Estimates for ideal, clean interfaces

Formula, Method, Remark, Result
I4mm BaSrTi2O6(100) [perovskite (110)] on Ibam SiS2(010), ML-predicted r²SCAN+rVV10, -, work per unit area to separate the interface into two free surfaces 0.31 J/m²
cubic Rb2O(110) on top of cubic Si(111), ML-predicted r²SCAN+rVV10, -, work per unit area to separate the interface into two free surfaces 1.82 J/m²
tetragonal W2B(101) on top of cubic Cu(100), ML-predicted r²SCAN+rVV10, -, work per unit area to separate the interface into two free surfaces 3.91 J/m²
cubic LaS(100) on top of tetragonal HfH2(101), ML-predicted r²SCAN+rVV10, -, work per unit area to separate the interface into two free surfaces 1.12 J/m²
orthorhombic AgCd2GaS4(010) on top of cubic BeTe(111)B, ML-predicted r²SCAN+rVV10, -, work per unit area to separate the interface into two free surfaces 0.81 J/m²
P21/c Pt5Se4(001) on Pbam Ti9Se2(010), ML-predicted r²SCAN+rVV10, -, work per unit area to separate the interface into two free surfaces 2.12 J/m²
hexagonal Ti5Si3(0001) on top of cubic Cr(111), ML-predicted r²SCAN+rVV10, -, work per unit area to separate the interface into two free surfaces 4.04 J/m²
rhombohedral RbPrSe2(0001) on top of trigonal Tm2O2S(0001), ML-predicted r²SCAN+rVV10, -, work per unit area to separate the interface into two free surfaces 0.32 J/m²
Si-ended W5Si3(110) (W5Si3 type)/Ni(111) interface, ML-predicted r²SCAN+rVV10, "this method has passed no lab check, and failed one on pairs that react", reversible work per unit area to separate the interface into two free surfaces 4.35 J/m²
cubic Co2FeSi(110) on top of cubic ScRh3(100), ML-predicted r²SCAN+rVV10, -, work per unit area to separate the interface into two free surfaces 5.01 J/m²
P4/mmm PdHg(101) on P63/mmc PdTe(10-10), ML-predicted r²SCAN+rVV10, -, work per unit area to separate the interface into two free surfaces 1.22 J/m²
P63/mmc Pt2Si3(0001) on Cmcm DyCl3(021), ML-predicted r²SCAN+rVV10, this method failed a lab check: work of separation, work per unit area to separate the interface into two free surfaces 0.69 J/m²
Sr(001) on HfO2(001) (tetragonal zirconia structure), ML-predicted r²SCAN+rVV10, this method failed a lab check: a work of adhesion's change between two substrates, reversible work per unit area to separate the interface into two free surfaces 1.15 J/m²
cubic ScRh3(111) on top of hexagonal Ta3AlC2(0001), ML-predicted r²SCAN+rVV10, -, work per unit area to separate the interface into two free surfaces 5.19 J/m²
monoclinic Ni3Sn4(20-1) on top of cubic Pb(100), ML-predicted r²SCAN+rVV10, -, work per unit area to separate the interface into two free surfaces 1.56 J/m²
cubic MgAg(111) on top of tetragonal Ta2Se(001), ML-predicted r²SCAN+rVV10, -, work per unit area to separate the interface into two free surfaces 0.75 J/m²